ML estimates for real and hypothetical materials:

ML-r2SCAN run on orthorhombic Y₄PdF₃ (space group Pmm2) finished: visible light transmission (VLT) through a 10 nm film = 48 %
ML-r2SCAN run on Sr(AsF3)(AsF6)2 (space group P212121) finished: predicted E_g (direct) = 6.2 eV